Output of a DFT surrogate for real and hypothetical materials (not calculations):

- TaC on diamond(110): ML-r2SCAN with HSE06 band edges (remark: this method failed a lab check) electron barrier 4.33 eV